Neural-network predictions for real and hypothetical materials (not calculations)

## tetragonal Sr<sub>2</sub>SiO<sub>4</sub>(110) in I4/mmm, from the bulk band edges
ML-r2SCAN results
ionization energy: 5.76 eV

## Mg2H10C8N2O5 in I41/acd
ML-r2SCAN+rVV10 results
remark: without LO-TO splitting
highest zone-center phonon: 3389 cm⁻¹

## In0.625Ga0.375As/Al0.5625Ga0.4375As0.5Sb0.5 on InP(001)
ML-HSE06 + SOC results
remark: this method failed a lab check
electron barrier from the first layer into the second: 1.09 eV

## tetragonal SnO<sub>2</sub>(100)/cubic ScN(100) interface
ML-r2SCAN+rVV10 with HSE06 band edges results
valence offset (film less substrate): -3.03 eV

## Ba7Be2Cd6P10 in P1
ML-r2SCAN and r2SCAN+rVV10 results
static dielectric constant: 19.2

## ZrVSi on top of ZnTe(110)
ML-r2SCAN with HSE06 band edges results
remark: this method failed a lab check
electron barrier: 0.94 eV

## crystalline NbTaN<sub>2</sub> on top of SiO<sub>2</sub>
ML-r2SCAN results
remark: a learned potential made the glass
unrelaxed work of separation: 0.54 J/m²

## MgBe2H6 in C2/c
ML-r2SCAN results
estimated band gap: 5.15 eV

## Ca2O(SO4) in C2/m
ML-r2SCAN results
remark: without LO-TO splitting
highest zone-center phonon: 1189 cm⁻¹

## orthorhombic SrCaHf<sub>2</sub>S<sub>6</sub> in Pmn2<sub>1</sub>
ML-HSEsol results
static dielectric constant: 35.1

## SrGe<sub>0.25</sub>Sn<sub>0.75</sub>O<sub>3</sub>/PbTiO<sub>3</sub> heterostructure on a (001) BiScO<sub>3</sub> substrate
an ML model of a dielectric-dependent hybrid + SOC results
remark: this method failed a lab check
electron barrier from the first layer into the second: 0.10 eV

## crystalline TaAlC<sub>2</sub> on top of HfSiO<sub>4</sub>, with 4.5 O/nm² at the interface
ML-r2SCAN results
remark: a learned potential made the glass
unrelaxed work of separation: 1.96 J/m²

## Mo6PtGa in Pm-3
ML-r2SCAN results
shear modulus: 117 GPa

## Rh9H9CrNO7 in Cc
ML-r2SCAN+rVV10 results
hole mass: 4.1 m_e

## Ni(111) on KCl(110) (rock salt structure)
ML-r2SCAN+rVV10 with HSE06 band edges results
electron barrier: 2.52 eV

## matlockite-type BaHCl(001) grown on Rb<sub>3</sub>Sb(110) (Fm-3m), lattice match 2
ML-r2SCAN+rVV10 results
remark: this method failed a lab check
work of separation: 0.32 J/m²